Estimated by a model fitted to DFT

monoclinic HfO2, complex of a single Na atom replacing Hf and a single F interstitial at nearest-neighbour separation; surrogate HSE06; binding energy (Fermi level at mid-gap): 0.03 eV